Estimated by a model fitted to DFT

ML-estimated r2SCAN predicts that Na migration by the vacancy mechanism in W [Im-3m] (bcc, on W's site, paired with a vacancy of W) has a migration barrier of 1.98 eV.
surrogate HSE06 gives a defect pair of a substitutional tin impurity at the boron site and a vanadium interstitial defect in h-boron nitride [P6₃/mmc] a complex binding energy (energy released on pairing) for Sn_B⁺ + vanadiumᵢ⁺ → (Sn_B-vanadiumᵢ)²⁺ of 0.09 eV.
estimated HSE06 gives a defect pair of a substitutional titanium impurity at the zirconium site and a lithium interstitial defect (Ti_Zr–Liᵢ) in monoclinic zirconium(IV) oxide [P2₁/c] a complex binding energy (energy released on pairing) for Ti_Zr⁺ + Liᵢ⁺ → (Ti_Zr-Liᵢ)²⁺ of 0.27 eV.
surrogate HSE06 gives Al on Si's site next to interstitial Be in α-quartz SiO2 [P3221] a complex binding energy (energy released on pairing) for Al_Si⁻ + Beᵢ⁰ → (Al_Si-Beᵢ)⁻ of 0.33 eV.
ML-predicted HSE06 predicts that a defect pair of a substitutional aluminum impurity at the indium site and a substitutional fluorine impurity at the oxygen site (Al_In–F_O) in indium gallium zinc oxide (InGaZnO₄) [P2/m] (alloy in an ordered configuration) has a complex binding energy (energy released on pairing) for Al_In⁰ + F_O⁺ → (Al_In-F_O)⁺ of 0.2 eV.
estimated HSE06 gives a defect pair of a substitutional magnesium impurity at the gallium site and a substitutional selenium impurity at the phosphorus site (Mg_Ga–Se_P) in gallium monophosphide (GaP) a complex binding energy (energy released on pairing) for Mg_Ga⁻ + Se_P⁺ → (Mg_Ga-Se_P)⁰ of 0.67 eV.
ML-predicted HSE06 predicts that Ge on Y's site next to Zn on Y's site in cubic Y2O3 [Ia-3] (remark: shallow levels aren't counted) has a charge-state transition level (+/0) referenced to the VBM of 1.06 eV.
ML-estimated HSE06 predicts that a defect pair of a substitutional fluorine impurity at the tellurium site and a beryllium interstitial defect (F_Te–Beᵢ) in cadmium(II) telluride (CdTe) has a complex binding energy (energy released on pairing) for Fermi level in the middle of the gap of 0.05 eV.
surrogate HSE06 gives a defect pair of a substitutional bromine impurity at the nitrogen site and a substitutional zinc impurity at the gallium site (Br_N–Zn_Ga) in gallium mononitride (GaN) a complex binding energy (energy released on pairing) for Fermi level in the middle of the gap of 1.53 eV.
ML-estimated HSE06 gives interstitial Ga next to interstitial N in beta-Ga2O3 [C2/m] a complex binding energy (energy released on pairing) for Gaᵢ³⁺ + Nᵢ⁺ → (Gaᵢ-Nᵢ)⁴⁺ of -0.67 eV.
surrogate HSE06 predicts that Ag on Hf's site next to interstitial O in HfZrO4 [Pc] (an ordered alloy) has a complex binding energy (energy released on pairing) for Ag_Hf²⁻ + Oᵢ⁰ → (Ag_Hf-Oᵢ)²⁻ of 0.74 eV.
estimated r2SCAN predicts that Sc migration by the vacancy mechanism in ZnTe [F-43m] (zinc-blende, on Zn's site, paired with a vacancy of Zn, charge -1) has a migration barrier of 1.35 eV.
estimated HSE06 gives a defect pair of a substitutional tungsten impurity at the aluminum site and interstitial aluminum (W_Al–Alᵢ) in aluminium nitride (AlN) (remark: shallow levels aren't counted) a charge-state transition level (−/2−) under the CBM of 0.25 eV.
ML-predicted HSE06 predicts that Cd on Si's site next to F on C's site in 4H-SiC [P63mc] has a complex binding energy (energy released on pairing) for Cd_Si⁻ + F_C³⁺ → (Cd_Si-F_C)²⁺ of 3.08 eV.
ML-predicted HSE06 predicts that a defect pair of a manganese interstitial defect and an oxygen interstitial defect (Mnᵢ–Oᵢ) in elemental silicon (Si) (remark: shallow levels aren't counted) has a charge-state transition level (2+/+) referenced to the VBM of 0.2 eV.
surrogate HSE06 predicts that a defect pair of a substitutional rhenium impurity at the zinc site and the zinc vacancy (Re_Zn–V_Zn) in zinc monoxide (ZnO) (remark: shallow levels aren't counted) has a charge-state transition level (2+/+) referenced to the VBM of 0.07 eV.
ML-predicted HSE06 gives a Ge substitutional on Ce neighboring an O monovacancy in fluorite ceria (remark: shallow levels aren't counted) a charge-state transition level (0/−) referenced to the VBM of 3.17 eV.
ML-predicted HSE06 predicts that Ti on Hf's site next to interstitial Na in monoclinic HfO2 [P21/c] (remark: shallow levels aren't counted) has a charge-state transition level (+/0) referenced to the VBM of 3.37 eV.
ML-predicted HSE06 gives a defect pair of a substitutional lithium impurity at the indium site and interstitial oxygen (Li_In–Oᵢ) in bixbyite diindium trioxide a complex binding energy (energy released on pairing) for neutral pair from neutral constituents of 2.46 eV.
ML-HSE06 gives Nᵢ migration in rutile tin(IV) oxide [P4₂/mnm] (1- charge state) a migration barrier of 1.66 eV.
ML-predicted HSE06 predicts that N on F's site next to interstitial N in CaF2 [Fm-3m] has a complex binding energy (energy released on pairing) for N_F⁰ + Nᵢ⁰ → (N_F-Nᵢ)⁰ of 2.9 eV.
ML-predicted HSE06 predicts that a defect pair of a substitutional phosphorus impurity at the beryllium site and a lithium interstitial defect (P_Be–Liᵢ) in bromellite (beryllium monoxide) (remark: shallow levels aren't counted) has a charge-state transition level (4+/2+) referenced to the VBM of 2.49 eV.
ML-predicted HSE06 predicts that a defect pair of a substitutional calcium impurity at the silicon site and a potassium interstitial defect (Ca_Si–Kᵢ) in β-trisilicon tetranitride [P6₃/m] has a complex binding energy (energy released on pairing) for neutral pair from neutral constituents of 5.52 eV.
surrogate HSE06 predicts that a defect pair of a substitutional nitrogen impurity at the oxygen site and a substitutional sulfur impurity at the oxygen site (N_O–S_O) in α-quartz germanium(IV) oxide (remark: shallow levels aren't counted) has a charge-state transition level (+/0) referenced to the VBM of 3.05 eV.